Formula, Symmetry, System, Functional, Remark, Result
Na3Si4Hg4Sb2As7, Cmmm, -, ML-r²SCAN, -, "directionally averaged lattice thermal conductivity κl at 300 K for a monoisotopic composition (Peierls–Boltzmann equation, r2SCAN) 0.46 W/mK"
ErCu₂Nb₅O₁₂, #71, -, ML-r²SCAN, -, shear modulus of elasticity 81 GPa
MnPbTi₂O₆, #44, at 300 K, ML-r2SCAN+U, -, kL (no isotope scattering) 2.89 W/mK
TiC (100)/1L GeSe, -, -, ML-r2SCAN+rVV10, -, unrelaxed W_sep 0.90 J m-2
AlSiS3, R-3, -, ML-r²SCAN, -, shear modulus of elasticity 21.4 GPa
Al (100)/1L SnSe₂, -, -, ML-r2SCAN+rVV10 with HSE06 band edges, this method failed a lab check, ΦBn 0.29 eV
DyPd₂B₂(001), #70, -, ML-r²SCAN, -, electron work function 3.48 eV
MgZr₁₄Sc₃Ir₃, #111, -, ML-PBEsol+SOC, -, bulk resistivity at room temperature 195 μΩ cm
Al₂O₃/crystalline Ta₃ZrN₄ interface, -, -, ML-r²SCAN, a learned potential made the glass, rigid work of separation 1.02 J m-2
amorphous Si77Hf14Y9 oxynitride with 34% N, -, -, ML-r2SCAN+rVV10, a learned potential made the glass, E_form -2.42 eV per atom
Mg₁₄Be₆Te₁₁S₉, #3, -, ML-r²SCAN, -, ion-clamped dielectric constant (r²SCAN) 4.90
Ba₄NiO₅, #71, "Ba–Ni exchange defect, charge: 0", ML-r²SCAN, -, energy cost of swapping two nearby atoms 2.83 eV